# ML estimates for known or invented materials (not first-principles results)

crystal & method & remark & effective work function of the metal on the dielectric [eV] \\
\hline
crystalline IrNb on amorphous Al2O3 & ML-r2SCAN meta-GGA & a learned potential made the glass; this method failed a lab check & 4.39 \\
Zr3Y/HfSiO4 stack & ML-r2SCAN meta-GGA & a learned potential made the glass; this method failed a lab check & 3.75 \\
W3Ti/HfO2 stack & ML-r2SCAN meta-GGA & a learned potential made the glass; this method failed a lab check & 3.74 \\
crystalline AlNb/Al2O3 stack & ML-r2SCAN meta-GGA & a learned potential made the glass; this method failed a lab check & 3.86 \\
Sn3Ru/SiO2 stack & ML-r2SCAN meta-GGA & a learned potential made the glass; this method failed a lab check & 4.21 \\
largely disordered NiTa/ZrO2 stack & ML-r2SCAN meta-GGA & a learned potential made the glass; this method failed a lab check & 3.85 \\
largely disordered AuHf/Al2O3 stack & ML-r2SCAN meta-GGA & a learned potential made the glass; this method failed a lab check & 3.76 \\
largely disordered Zn3Pt/HfO2 stack & ML-r2SCAN meta-GGA & a learned potential made the glass; this method failed a lab check & 4.01 \\
largely disordered LaTi/Al2O3 stack & ML-r2SCAN meta-GGA & a learned potential made the glass; this method failed a lab check & 3.23 \\
Mg3Au on amorphous ZrO2 & ML-r2SCAN meta-GGA & a learned potential made the glass; this method failed a lab check & 3.55 \\
Ag3Ta/SiO2 stack & ML-r2SCAN meta-GGA & a learned potential made the glass; this method failed a lab check & 3.91 \\
largely disordered PtY/Al2O3 stack & ML-r2SCAN meta-GGA & a learned potential made the glass; this method failed a lab check & 3.40 \\
largely disordered VNi/Al2O3 stack, interfacial oxygen 2 nm⁻² & ML-r2SCAN meta-GGA & a learned potential made the glass; this method failed a lab check & 4.20 \\
Mo3Sn/HfO2 stack, interfacial oxygen 4.5 nm⁻² & ML-r2SCAN meta-GGA & a learned potential made the glass; this method failed a lab check & 4.46 \\
WTi/SiO2 stack & ML-r2SCAN meta-GGA & a learned potential made the glass; this method failed a lab check & 3.83 \\
largely disordered Ta3Sr on amorphous Al2O3 & ML-r2SCAN meta-GGA & a learned potential made the glass; this method failed a lab check & 3.26 \\